At the ML-DFT (r2SCAN) level, TbAg3ZnB (P6/mmm) shows an intrinsic resistivity at 300 K of 29.6 micro-ohm cm.
According to ML-DFT (r2SCAN), tetragonal AuHf₂Ta (P4/mmm) has a bare plasma frequency ω_pl of 5.08 eV.